{"formula": "monoclinic GaAl7N8", "sg": "Cm, no. 8", "case": "Mg_Ga, growth conditions giving the lowest defect formation energy", "xc": "ML-r²SCAN with HSE06 band edges", "remark": "further charges may be stable", "midgap formation energy [eV]": 0.44}
{"formula": "BeSiSbP", "sg": "Cc", "case": "(110) surface", "xc": "ML-r2SCAN", "specific surface energy [J m-2]": 0.99}
{"formula": "rhombohedral SrIn2SnO6", "sg": "R3, no. 146", "case": "neutral V_Sr, at the Sr-rich extreme", "xc": "ML-r2SCAN", "formation energy E_f [eV]": 9.83}
{"formula": "monoclinic C4H2Cl2O2SRb2", "sg": "P21/c, no. 14", "xc": "ML-r²SCAN+rVV10", "effective mass (holes) [m_0]": 9.0}
{"formula": "a-B15Co43Fe29Ga13", "xc": "ML-r2SCAN", "remark": "a learned potential made the glass", "per-atom formation energy [eV atom⁻¹]": 0.00}
{"formula": "monoclinic Ag2BaGa2S5", "sg": "Cm, no. 8", "xc": "ML-r2SCAN", "electron effective mass [m_0]": 0.253}
{"formula": "tetragonal ScCu4As2", "sg": "P42/mnm, no. 136", "xc": "ML-r2SCAN", "estimated electronic band gap [eV]": 0.00}
{"formula": "monoclinic CaAgCuCl4", "sg": "Cm, no. 8", "xc": "ML-r2SCAN", "estimated electronic band gap [eV]": 2.08}
{"formula": "Mg(0001)/single-layer GeS junction", "xc": "ML-r²SCAN+rVV10 with HSE06 band edges", "remark": "this method failed a lab check", "Schottky barrier Φ_n [eV]": 0.69}
{"formula": "Al0.625Ga0.375As0.8125P0.1875/In0.125Al0.3125Ga0.5625As on ZnSe0.75Te0.25(110)", "xc": "ML-HSE06 + spin-orbit coupling", "remark": "this method failed a lab check", "valence band offset ΔE_v (positive if lower in the second layer) [eV]": -0.20}
{"formula": "cubic TiC (titanium carbide)", "sg": "Fm-3m, no. 225", "case": "neutral V_C, at the C-rich extreme", "xc": "ML-r2SCAN", "formation energy E_f [eV]": 0.82}
{"formula": "In(101) bonded to ZnWO4(010) (wolframite type)", "xc": "ML-r²SCAN+rVV10 with HSE06 band edges", "Schottky barrier Φ_n [eV]": 0.43}
{"formula": "amorphous Ni58B42 oxynitride with 47% N", "xc": "ML-r²SCAN+rVV10", "remark": "a learned potential made the glass", "elastic modulus (E) [GPa]": 96}
{"formula": "triclinic Ag2SnAsS4", "sg": "P1, no. 1", "xc": "ML-r²SCAN+rVV10", "α_V/3 at room temperature [ppm/°C]": 14.8}
{"formula": "amorphous Si68Zr20Al8Sr4 oxide", "xc": "ML-r²SCAN+rVV10", "remark": "a learned potential made the glass", "elastic modulus (E) [GPa]": 71}
{"formula": "Rh(111)/single-layer PdS2 junction", "xc": "ML-r²SCAN+rVV10", "ideal work of separation (unrelaxed) [J m-2]": 2.08}